formula	space group	system	method	result
Ra2V2Cu14O25	Im-3	(110) surface	ML-r2SCAN meta-GGA	adsorption energy of H₂O calculated with the r²SCAN functional -0.93 eV
ZnAl₆GeP₈	Cm	(1 0 0) face	an ML model of the study of adsorption in HSE06+D4 (starting from r2SCAN+rVV10's structures)	H adsorption energy (HSE06+D4) -0.11 eV
Co₅BAs₄WO₂₀	P4/nnc	(1 0 0) face	an ML model of the study of adsorption in HSE06+D4 (starting from r2SCAN's structures)	HSE06-D4 adsorption energy of NH₃ -1.56 eV
TeTi2Si4	I4/mmm	(101) surface	ML-RPBE	adsorption energy of CO calculated with the RPBE functional -0.92 eV
nickel aluminum magnesium germanide (NiAl₅MgGe)	Pm	(0 1 0) face	ML-r2SCAN meta-GGA	adsorption energy of H₂O calculated with the r²SCAN functional -0.74 eV
magnesium chromium oxide (MgCr₂O₇)	P2₁	(0 0 1) face	an ML model of the study of adsorption in HSE06+D4 (starting from r2SCAN's structures)	HSE06-D4 adsorption energy of CO -0.38 eV
Sc₃Ir₂Cu intermetallic	Pnma	(0 0 1) face	ML-RPBE	adsorption energy of NH calculated with the RPBE functional -0.79 eV
MnFe2Te3	P21/m	(103) surface	ML-r2SCAN meta-GGA	r²SCAN adsorption energy of N 1.25 eV